1. BiVZn [C2/m]: ML-r²SCAN reflectivity at 633 nm 53.0 %
2. Sc2CP [P63/mmc]: ML-r²SCAN reflectivity at 633 nm 45.7 %
3. Pd₃As [Cmcm]: ML-r²SCAN reflectivity at 633 nm 57.3 %
4. Al₂Fe₄Co₂Ir₁₅Ru [P1]: ML-r²SCAN reflectivity at 633 nm 68.7 %